Compound & Symmetry & Theory & Result \\
\hline
Cd5Cs2O6 & P-4m2, no. 115 & ML-HSEsol & estimated bandgap energy 1.5 eV \\
Ir16Gd15LaO48 & Cm, no. 8 & ML-r2SCAN+U & modulus of elasticity in shear 63 GPa \\